a-Si<sub>30.2</sub>Al<sub>3.7</sub>O<sub>66</sub> by ML-r2SCAN with HSE06's shift (remark: a learned potential made the glass; this method failed a lab check) -> predicted Tauc gap 7.41 eV
a-Al<sub>24.7</sub>B<sub>12.6</sub>Si<sub>6.1</sub>O<sub>34</sub>N<sub>22.7</sub> by ML-r2SCAN with HSE06's shift (remark: a learned potential made the glass; this method failed a lab check) -> predicted Tauc gap 5.08 eV
amorphous Zr36Cu33Hf31 oxide by ML-r2SCAN with HSE06's shift (remark: a learned potential made the glass; this method failed a lab check) -> predicted Tauc gap 4.28 eV
a-Al<sub>20.4</sub>Si<sub>14.1</sub>Lu<sub>2.6</sub>O<sub>62.8</sub> by ML-r2SCAN with HSE06's shift (remark: a learned potential made the glass; this method failed a lab check) -> predicted Tauc gap 6.17 eV